Machine-learning estimates, not calculations

Within ML-estimated r2SCAN+rVV10, an orthorhombic CoGe2 (110)/cubic SrF2 (110) junction (remark: this method failed a lab check: work of separation) is found to have an interfacial work of separation of 0.54 J/m².
a wurtz-stannite AgCd2GaS4 (010)/tetragonal Sr4P2O (110) junction was studied in ML-estimated r2SCAN+rVV10, where its interfacial work of separation equals 0.93 J/m².
Within ML-estimated r2SCAN+rVV10, a cubic Laves phase PrMg2 (110)/rhombohedral RbNdS2 (10-14) junction (remark: this method failed a lab check: work of separation) is found to have an interfacial work of separation of 0.88 J/m².
Within ML-estimated r2SCAN+rVV10, a hexagonal MnTe (10-10)/cubic FeSi (110) junction is found to have an interfacial work of separation of 1.27 J/m².
a trigonal Ta2C (0001)/hexagonal Sc5Ge3 (0001) junction was studied in ML-estimated r2SCAN+rVV10, where its interfacial work of separation equals 3.75 J/m².
Within ML-estimated r2SCAN+rVV10, a cubic ZrMo2 (110)/rutile-type RuO2 (100) junction is found to have an interfacial work of separation of 5.74 J/m².
Within ML-estimated r2SCAN+rVV10, an orthorhombic PtSi (011)/tetragonal CuInS2 (103) junction (remark: this method failed a lab check: work of separation) is found to have an interfacial work of separation of 1.64 J/m².
Within ML-estimated r2SCAN+rVV10, Al (111) on a ζ-Fe2N-structured W2C (111) substrate (remark: this method has passed no lab check, and failed one on pairs that react) is found to have an interfacial work of separation of 3.24 J/m².
a monoclinic Cu6Sn5 (001)/tetragonal CuMnAs (001) junction was studied in ML-estimated r2SCAN+rVV10, where its interfacial work of separation equals 2.56 J/m².
Fm-3m CaF2(111) on Cmcm CsCuO(110) was studied in ML-estimated r2SCAN+rVV10, where its interfacial work of separation equals 0.23 J/m².
Within ML-estimated r2SCAN+rVV10, a γ-KNO3 (11-20)/trigonal MgO2H2 (0001) junction is found to have an interfacial work of separation of 0.3 J/m².
Within ML-estimated r2SCAN+rVV10, an orthorhombic SrSn (010)/ferroelectric orthorhombic HfO2 (110) junction (remark: this method failed a lab check: work of separation) is found to have an interfacial work of separation of 1.55 J/m².
Pa-3 SrN2O6(100) on Fd-3m Si(100) was studied in ML-estimated r2SCAN+rVV10, where its interfacial work of separation equals 2.06 J/m².
a CuAu-type NbIr (110)/orthorhombic Ni3B (011) junction was studied in ML-estimated r2SCAN+rVV10, where its interfacial work of separation equals 4.84 J/m².
an orthorhombic Cu2GeTe3 (121)/orthorhombic WTe2 (001) junction was studied in ML-estimated r2SCAN+rVV10, where its interfacial work of separation equals 0.23 J/m².
Within ML-estimated r2SCAN+rVV10, P42/mnm TaO2(100) on I-42d ZnSnSb2(110) (remark: this method failed a lab check: work of separation) is found to have an interfacial work of separation of 0.57 J/m².
Within ML-estimated r2SCAN+rVV10, a tetragonal WB (001)/hexagonal AuSn (10-10) junction is found to have an interfacial work of separation of 1.79 J/m².
a tetragonal CoPt (100)/orthorhombic PdGe (111) junction was studied in ML-estimated r2SCAN+rVV10, where its interfacial work of separation equals 3.47 J/m².
Within ML-estimated r2SCAN+rVV10, P63/mmc Ru(10-10) on R-3m PdCoO2(01-12) is found to have an interfacial work of separation of 3.15 J/m².
Within ML-estimated r2SCAN+rVV10, a trigonal Te (10-10)/orthorhombic InS (010) junction is found to have an interfacial work of separation of 0.25 J/m².
Within ML-estimated r2SCAN+rVV10, P4/nmm HfSiS(001) on Pm-3m TmIn3(100) is found to have an interfacial work of separation of 1 J/m².
Fm-3m Pb(110) on C2/m TaTe2(20-1) was studied in ML-estimated r2SCAN+rVV10, where its interfacial work of separation equals 0.62 J/m².
a TiAl3-type NbGa3 (112)/tetragonal Fe2B (001) junction was studied in ML-estimated r2SCAN+rVV10, where its interfacial work of separation equals 4.07 J/m².
Within ML-estimated r2SCAN+rVV10, an orthorhombic IrGe (011)/cubic RbF (100) junction (remark: this method failed a lab check: work of separation) is found to have an interfacial work of separation of 0.51 J/m².